Calculated results with some random noise added

With approximate HSE06, we obtain for Mg on Hf's site next to Zr on Hf's site in m-HfO2 a binding energy with the Fermi level at mid-gap of -0.1 eV.
With approximate HSE06, we obtain for the 1NN complex of Mg at a site normally held by Si with the Al-on-Si substitution in beta-Si3N4 (P63/m) a distance of the -1/-2 level below the conduction band of 4.49 eV.
Calculations on the first-neighbour pair formed by a single Ti atom replacing Hf and N occupying one O site in Hf0.5Zr0.5O2 in hafnia's polar orthorhombic form, with Hf and Zr in alternate (001) planes with approximate HSE06 yield a E_B (neutral) of 0.3 eV.
With approximate HSE06, we obtain for the Be-on-Al substitution with Sc substituting for Al as its nearest neighbour in wurtzite AlN an energy of the 0/-1 transition above the valence band top of 1.14 eV.
Calculations on C on O's site next to F on O's site in α-Al2O3 with approximate HSE06 (remark: C_O–F_O(-1) has rearranged away from the named sites) yield a charge-conserving binding energy for C_O(-2) + F_O(+1) → C_O–F_O(-1) of 1.66 eV.
With approximate HSE06, we obtain for the 1NN complex of Se at a site normally held by Si with a single In atom replacing Si in diamond cubic Si a binding energy for In_Si(-1) + Se_Si(+1) → In_Si–Se_Si(0) of 0.71 eV.
With approximate HSE06, we obtain for In on the Zn sublattice immediately neighbouring the Sn_Zn substitutional defect in wurtzite ZnO (P63mc) a thermodynamic +3/+2 level above the valence band of 2 eV.
Calculations on a complex of a Nb atom occupying a Zr site and a F_i interstitial in monoclinic ZrO2 with approximate HSE06 (remark: Nb_Zr–F_i can rearrange into a lower defect; F_i can rearrange into a lower defect) yield a binding energy (positive if they attract) (Nb_Zr(-1) + F_i(-1) → Nb_Zr–F_i(-2)) of 0.08 eV.
Calculations on a missing S atom beside Cl on the S site in 2H-WS2 with approximate HSE06 yield a depth of the 0/-1 level below the CBM of 0.3 eV.
With approximate HSE06, we obtain for a complex of boron substituting for gallium and sulfur replacing a nitrogen atom in wurtzite GaN a binding energy (positive if they attract) (Fermi level at mid-gap) of 0.93 eV.
With approximate HSE06, we obtain for a Sn_C substitution beside Mg at a C site in C (Fd-3m) a ε(+2/+1) − E_V of 0.02 eV.
With approximate HSE06, we obtain for a complex of a single Mg atom replacing Si and the As-on-Si substitution at nearest-neighbour separation in 4H-SiC a binding energy (positive if they attract) (As_Si(+1) + Mg_Si(0) → As_Si–Mg_Si(+1)) of 0.36 eV.